Machine-learning estimates, not calculations

According to surrogate r2SCAN+rVV10, InGaAs2(100) [zincblende (110)]/ScTaO4(110) has an ideal work of separation of 0.6 J m⁻². According to surrogate r2SCAN+rVV10, TiB(101)/Li2PdO2(001) (remark: this method failed a lab check: work of separation) has an ideal work of separation of 3.4 J m⁻². According to surrogate r2SCAN+rVV10, Pa-3 PdAs2(110) on Fd-3m YRh2(110) has an ideal work of separation of 3 J m⁻². At the surrogate r2SCAN+rVV10 level, Ti3AlC2(0001)/SiC(111)B [F-43m] (remark: this method failed a lab check: work of separation) shows an ideal work of separation of 6.2 J m⁻². At the surrogate r2SCAN+rVV10 level, Mo3Te4(11-20)/CoGe(110) shows an ideal work of separation of 1.1 J m⁻². At the surrogate r2SCAN+rVV10 level, Ni(100)/RbAgO(110) (remark: this method failed a lab check: work of separation) shows an ideal work of separation of 0.8 J m⁻². According to surrogate r2SCAN+rVV10, ZnAs2(010)/Nd2O2Te(103) has an ideal work of separation of 0.5 J m⁻². According to surrogate r2SCAN+rVV10, Fm-3m Fe3Si(110) on Fd-3m HfMo2(110) has an ideal work of separation of 4.4 J m⁻². At the surrogate r2SCAN+rVV10 level, Pm-3m LuMg(100) on F-43m ZnS(100) (remark: this method failed a lab check: work of separation) shows an ideal work of separation of 3.3 J m⁻². According to surrogate r2SCAN+rVV10, P63/mcm Zr5Si3(10-10) on I4/mmm K2HgO2(001) (remark: this method failed a lab check: work of separation) has an ideal work of separation of 2.9 J m⁻². At the surrogate r2SCAN+rVV10 level, rhombohedral InSe(0001)/LiI(111) shows an ideal work of separation of 0.3 J m⁻². According to surrogate r2SCAN+rVV10, SrMg2N2(0001)/MgF2(110) has an ideal work of separation of 0.7 J m⁻².